Approximate values from a learned model

With ML-HSE06, we obtain for TmWO<sub>4</sub>Cl in C2/m a reflectance below the gap of 0.080.

With ML-r2SCAN shifted to the HSE06 gap, we obtain for Gd<sub>2</sub>MgTiCr<sub>2</sub>Fe<sub>4</sub>O<sub>16</sub> in P2<sub>1</sub>/c a predicted onset above band gap of 0.069 eV.

With ML-r²SCAN, we obtain for Tb2Sc9CdS12 in C2/m an interband ε2 (0.75 eV) of 23.7.

Calculations on Sr2Ag(ScO3)2 in C2/m with ML-r²SCAN yield a predicted least direct gap slope with log volume of -0.29 eV.

Calculations on Ru<sub>3</sub>Ag<sub>5</sub> in C2/c with ML-r²SCAN yield a states at Fermi level of 0.468 per eV per atom.

Calculations on Ca<sub>9</sub>Bi<sub>3</sub>C<sub>2</sub> in P-3m1 with ML-r2SCAN+rVV10 yield an interband ε2 (1 eV) of 3.77.

Calculations on TiNb<sub>4</sub>PdPt<sub>3</sub> in P-1 with ML-r²SCAN yield a predicted band gap with spin-orbit coupling of 0.00 eV.

With ML-r2SCAN+rVV10, we obtain for SnS<sub>2</sub>(0001) [P-3m1] grown on SrCN<sub>2</sub>(01-12) [R-3m] an interface dipole of 0.51 eV.